Within ML-r2SCAN, TiCu4Pt5 [#1] is found to have a bulk modulus of 214 GPa. Ru7C [P3m1] was studied in ML-r2SCAN, where its bulk modulus equals 341 GPa. Ba5Mn5O13 [#83] was studied in ML-r2SCAN+rVV10, where its bulk modulus equals 129 GPa. Within ML-r2SCAN, ZrPd6Tl [#123] is found to have a bulk modulus of 163 GPa.